Values estimated by a neural network for known or invented materials:

Task: estimate the ML-r²SCAN result for Ca5In6 (Cmmm, No. 65).
Answer: mean sound speed 2.41 km/s

Task: estimate the ML-r²SCAN result for Cu5Bi (Cmmm, No. 65).
Answer: mean sound speed 1.99 km/s